A fitted model's guesses

When amorphous Mg45Si26Al20Sb9 oxide is calculated with ML-r²SCAN+rVV10 (remark: a learned potential made the glass), the Young's modulus is 110 GPa.

When amorphous Sn70In20Ag10 oxide is calculated with ML-r²SCAN+rVV10 (remark: a learned potential made the glass), the Young's modulus is 116 GPa.

We ran ML-r²SCAN+rVV10 on non-crystalline In₀.₆₂Ga₀.₁₇Pb₀.₁₅Sn₀.₀₆O₁.₄₅ (remark: a learned potential made the glass) and found that its Young's modulus is 87 GPa.

We ran ML-r²SCAN+rVV10 on 94.2SiO2–3.7Al2O3–2.1P2O5 glass (mol%) (remark: a learned potential made the glass) and found that its Young's modulus is 69 GPa.